These calculated values have been blurred a little, so none is exact

monoclinic HfO2 [P21/c], La substituting for Hf adjacent to La substituting for Hf
functional: approximate HSE06
remark: the host may rearrange around La_Hf–La_Hf(+1); a lower state of La_Hf–La_Hf(+1) may be missing; the host may rearrange around La_Hf–La_Hf(0)
+1/0 level, VBM-referenced: 0.52 eV

α-Al2O3 [R-3c], missing Al atom beside a Mg_Al substitution
functional: approximate HSE06
remark: Mg_Al–v_Al(0) can rearrange into a lower defect; Mg_Al–v_Al can rearrange into a lower defect
(0/-1) level measured from the valence band maximum: 1.41 eV